Formula & Symmetry & Method & Maximum plasma frequency [eV] \\
\hline
Cs3Li7 & Cmmm & ML-r2SCAN & 2.48 \\
RhSnCuGa$_2$InHf$_2$ & #160 & ML-r2SCAN & 3.76 \\
InIr$_2$Al$_8$ & #8 & ML-r2SCAN & 4.89 \\
Ru$_7$Ir$_8$Ni$_8$MnTi$_8$ & #24 & ML-r2SCAN & 3.23 \\
ordered Ta$_{2.5}$Nb$_{0.5}$Sn & #115 & ML-r2SCAN & 3.44 \\
SnMgSc & #194 & ML-r2SCAN & 4.23 \\
Ga3Zn & Cmmm & ML-r2SCAN & 10.14 \\
CoCrTa$_2$P$_2$ & #11 & ML-r2SCAN & 2.15 \\
Pt$_2$RhV & #123 & ML-r2SCAN & 5.44 \\
Re$_5$Hf$_4$Sc & #123 & ML-r2SCAN & 6.84 \\
Zn$_2$CuIr & #12 & ML-r2SCAN & 6.76 \\
Au$_5$Ir$_2$La$_4$ & #10 & ML-r2SCAN & 3.36 \\
Pd$_2$Pt$_3$Fe$_2$ & #164 & ML-r2SCAN & 7.17 \\
La4Si2Sb & Immm & ML-r2SCAN & 2.10 \\
Ga$_3$RhTh$_2$ & #8 & ML-r2SCAN & 3.20 \\
MgBaGe$_2$ & #12 & ML-r2SCAN & 2.50 \\
Sn$_3$SbTe$_2$ & #139 & ML-r2SCAN+rVV10 & 4.75 \\
GaMg$_5$ & #8 & ML-r2SCAN & 6.94 \\
Au$_2$PdAgAl$_4$ & #44 & ML-r2SCAN & 6.60 \\
Zn$_3$Nb$_6$Ti$_6$Ca$_{15}$N$_{11}$ & #99 & ML-r2SCAN & 2.68 \\
YZr$_3$ & #194 & ML-r2SCAN & 3.45 \\
CoBeAl & P4/mmm & ML-r2SCAN & 4.26 \\
PtEuSeAs$_2$ & #129 & ML-r2SCAN & 3.87 \\
In$_{17}$Zr$_2$ & #194 & ML-r2SCAN & 4.10 \\
NiCoLa$_2$C & #123 & ML-r2SCAN & 3.42 \\
AlIrBa$_2$N & #123 & ML-r2SCAN+rVV10 & 4.43 \\
GaAu$_6$Ag$_5$ & #65 & ML-r2SCAN & 7.51 \\
Sc2AsSe & Imma & ML-r2SCAN & 4.71 \\
La$_2$NiFe$_3$Zr$_6$ & #4 & ML-r2SCAN & 1.96 \\
Pd$_{12}$CoSi$_3$ & #123 & ML-r2SCAN & 3.06 \\
Ca5Rh2Ag2 & Cmce & ML-r2SCAN & 2.58 \\
Ni$_3$Cu$_3$Fe$_2$InY$_4$ & #166 & ML-r2SCAN & 2.71 \\